Machine-learning estimates, not calculations

Within estimated r²SCAN+rVV10, the InGaN2(010) [wurtzite (10-10)]/TiO2(100) [P4_2/mnm] interface is found to have a separation work of 1.35 J m-2. Within estimated r²SCAN+rVV10, the TiSi2(001) [Cmcm]/MgGeAs2(110) interface (remark: this method failed a lab check: work of separation) is found to have a separation work of 1.36 J m-2. Within estimated r²SCAN+rVV10, the Al(100)/SrPd5(0001) interface is found to have a separation work of 4.65 J m-2. Within estimated r²SCAN+rVV10, F-43m NiMnSb(111) on Pm-3n W(111) is found to have a separation work of 4.89 J m-2.